Estimated by a model fitted to DFT

compound, functional, remark, result
Fm-3m Ag(111) on R3m CsGeI3(11-20), estimated r2SCAN+rVV10, this method failed a lab check: work of separation, work of separation (WoS) 0.39 J/m²
Fe (110) deposited on V₂C (111), estimated r2SCAN+rVV10, "this method has passed no lab check, and failed one on pairs that react", interfacial cleavage energy 4.27 J/m²